ML-r2SCAN+U gives MoRb3O9 (molybdenum rubidium oxide) in Cc an estimated logarithmic volume derivative of the minimum direct bandgap of 0.15 eV.

ML-r2SCAN+U predicts that NiMo2O2(PO4)2 in C2/c has an estimated logarithmic volume derivative of the minimum direct bandgap of 0.42 eV.

ML-r2SCAN+rVV10 gives OsC10N2Br10Cl6 in P-1 an estimated logarithmic volume derivative of the minimum direct bandgap of 0.25 eV.

ML-DFT-r2SCAN predicts that Ge6AlCl14 in Cmce has an estimated logarithmic volume derivative of the minimum direct bandgap of 0.71 eV.

ML-DFT-r2SCAN predicts that Nd7VO4Se8 in Pbam (remark: 4f levels left out) has an estimated logarithmic volume derivative of the minimum direct bandgap of 0.69 eV.

ML-r2SCAN+rVV10 gives MnGaAlS4 (manganese gallium aluminum sulfide) in R32 an estimated logarithmic volume derivative of the minimum direct bandgap of 1.18 eV.

ML-r2SCAN+rVV10 gives Rb2PtS2 (rubidium platinum sulfide) in Immm an estimated logarithmic volume derivative of the minimum direct bandgap of -1.31 eV.

ML-r2SCAN+U predicts that RaV3Cr2As6O21 in P-1 has an estimated logarithmic volume derivative of the minimum direct bandgap of -0.08 eV.

ML-r2SCAN+U predicts that LiMn2H2Sn3BO11 in P-1 has an estimated logarithmic volume derivative of the minimum direct bandgap of 0.39 eV.

ML-DFT-r2SCAN predicts that La2VO5 (lanthanum vanadium oxide) in I4/m has an estimated logarithmic volume derivative of the minimum direct bandgap of 0.49 eV.

ML-DFT-r2SCAN gives MgSnN2 in I-42d an estimated logarithmic volume derivative of the minimum direct bandgap of -3.70 eV.

ML-r2SCAN+U predicts that Ga2V4O9 in C2/c has an estimated logarithmic volume derivative of the minimum direct bandgap of 1.31 eV.

ML-DFT-r2SCAN gives BiGa2LaO6 in C2/c an estimated logarithmic volume derivative of the minimum direct bandgap of -0.26 eV.

ML-r2SCAN+rVV10 gives Cs7CdPbI8Br3 in Pnma an estimated logarithmic volume derivative of the minimum direct bandgap of 0.69 eV.

ML-DFT-r2SCAN gives Ca2Mg2As3 (calcium magnesium arsenide) in C2/m an estimated logarithmic volume derivative of the minimum direct bandgap of -0.20 eV.

ML-r2SCAN+rVV10 predicts that Ba3CaS4 in P4/mmm has an estimated logarithmic volume derivative of the minimum direct bandgap of 2.00 eV.